Neural-network predictions for real and hypothetical materials (not calculations):

| compound | functional | remark | reversible work of separation per unit interface area [J m-2] |
|---|---|---|---|
| stack of two NiSO$_3$ monolayers | ML-r2SCAN+rVV10 | this method failed a lab check | 0.326 |
| bilayer MoMnTeO6 | ML-r2SCAN+rVV10 | this method failed a lab check | 0.541 |